ML estimates.

ML-r2SCAN gives BiHg$_{3}$GaO$_{6}$ (space group R3m) a predicted minimum direct band gap with spin-orbit coupling of 1.6 eV.
ML-r2SCAN predicts that Y$_{3}$Cu$_{4}$Au$_{2}$ (space group C2/m) has an Im ε$_{inter}$ at ħω = 3 eV of 7.4.
ML-r2SCAN shifted to the HSE06 gap predicts that LaSi$_{3}$N$_{5}$ (space group P2$_{1}$2$_{1}$2$_{1}$) has a real refractive index (589 nm) of 2.2.
ML-r2SCAN predicts that MgAlBO$_{4}$ (space group P2$_{1}$/m) (at T = 300 K) has a heat-capacity-weighted anharmonic linewidth (% of frequency) of 1.3.